{"formula": "Sr₄P₃Si", "sg": "No. 25", "xc": "ML-r2SCAN meta-GGA", "Young's modulus [GPa]": 72}
{"formula": "In₇AuBa₂", "sg": "No. 115", "xc": "ML-r2SCAN meta-GGA", "Debye temperature [K]": 162}
{"formula": "Zn₂BiY₃", "sg": "No. 123", "xc": "ML-r2SCAN meta-GGA", "absorption of a small sphere in water (700 to 1350 nm) [μm²/μm³]": 4.85}
{"formula": "Ti2GaSn2", "sg": "P4/m", "xc": "ML-r2SCAN meta-GGA", "elastic constant (C44) [GPa]": 54.5}
{"formula": "Sr₆CO₃N₂", "sg": "No. 12", "xc": "ML-r2SCAN meta-GGA", "mean sound speed [km/s]": 3.16}
{"formula": "Ba4Bi6O19", "sg": "I23", "xc": "ML-r2SCAN meta-GGA", "widest phonon gap [cm-1]": 36}
{"formula": "Al₆Co", "sg": "No. 123", "xc": "ML-r2SCAN meta-GGA", "states at Fermi level with spin-orbit coupling [per eV per atom]": 0.330}
{"formula": "Hg₅Sr", "sg": "No. 12", "xc": "ML-r2SCAN meta-GGA", "mean interband ε2 from 800 to 2500 nm": 32.1}
{"formula": "AlGa₂Mg", "sg": "No. 194", "xc": "ML-r2SCAN meta-GGA", "reflectance (650 nm) [%]": 87.7}
{"formula": "SrY₂O₄ (strontium yttrium oxide)", "sg": "No. 227", "case": "O-site F", "xc": "ML-r²SCAN with HSE06 band edges", "remark": "further charges may be stable", "transition level below conduction band (+1/0) [eV]": 0.30}
{"formula": "MnPdCaGe", "sg": "No. 129", "xc": "ML-r2SCAN meta-GGA", "mean interband ε2 from 800 to 2500 nm": 21.5}
{"formula": "CrGe", "sg": "Cmcm", "xc": "ML-r2SCAN meta-GGA", "least unscreened plasma energy over polarisations [eV]": 1.89}